Approximate values from a learned model for known or invented materials:

ML-r2SCAN gives Na8TiAs4 (space group Fd-3m) a hole mass of 2.23 m_e.